Estimates for ideal, clean interfaces

CaAg(111)/LaZn(111) junction; ML-r2SCAN+rVV10; work of separation 1.5 J/m²
Cu3Sn(001)/SrZn2As2(10-11) junction; ML-r2SCAN+rVV10 (remark: this method failed a lab check: work of separation); work of separation 0.8 J/m²
P63/mmc NbSe2(0001) on Immm Nb3B4(101); ML-r2SCAN+rVV10; work of separation 2 J/m²
Tc(10-10)/TaC(100) junction; ML-r2SCAN+rVV10; work of separation 3.4 J/m²